La2H2TeSe (P-3m1), Te monovacancy, at the allowed chemical potentials that minimize its formation energy by ML-r2SCAN+rVV10 with HSE06 band edges (remark: further charges may be stable) => formation energy ΔEf with the Fermi level at the center of the bandgap 0.40 eV
film of Ni (001) on LaInO3 (100) (orthorhombic perovskite type) by ML-r2SCAN+rVV10 with HSE06 band edges => n-type Schottky barrier height 1.42 eV
non-crystalline Ta0.55Y0.26K0.19O1.447N0.276 by ML-r2SCAN+rVV10 (remark: a learned potential made the glass) => energy of formation ΔEf -2.93 eV per atom
ordered Mg0.25Cd0.75O (Cmmm), 300 K by ML-r²SCAN => lattice thermal conductivity κl in the absence of isotopic disorder 5.2 W/(m K)
amorphous La48Hf40Ta12 oxide by ML-r²SCAN (remark: a learned potential made the glass) => zero-frequency dielectric constant 22.1
Al0.625Ga0.375Sb/In0.5625Ga0.4375Sb on GaSb(001) by ML-HSE06+SOC (remark: this method failed a lab check) => electron barrier from the first layer into the second layer -0.59 eV
Sn2Pd2Ce (P4/nmm), (101) face by ML-r²SCAN => H2O adsorption energy using the regularized-restored SCAN (r²SCAN) functional -0.80 eV
Sn2Ba5O9 (C2/m) by ML-r²SCAN => ε_elec from r2SCAN 3.96
KLi3ThO4 (P21/m), (001) surface, from the bulk band edges by ML-HSE06 => E_vac − E_VBM 3.74 eV
Ag5Sr3 (Cmcm), neutral Ag monovacancy, silver-rich environment by ML-r²SCAN => energy of formation 0.60 eV
crystalline Mo3ScN4/a-ZrO2 stack by ML-r²SCAN (remark: a learned potential made the glass; this method failed a lab check) => metal gate effective work function 3.72 eV
LaYTa2Sb4Rh4 (P2) by ML-r²SCAN => shear modulus 54 GPa
ordered Zn0.125Cd0.875S (F-43m) by ML-HSEsol => static dielectric constant ε0 8.6
CuAl on Ga2AsP(110) by ML-r2SCAN with HSE06 band edges (remark: this method failed a lab check) => n-type Schottky barrier height 1.08 eV
GaSiO2 (R-3m) by ML-r²SCAN => estimated bandgap 0.00 eV
Co5Sc6 (I4/mmm), (211) face by ML-r²SCAN => surface formation energy 1.78 J/m^2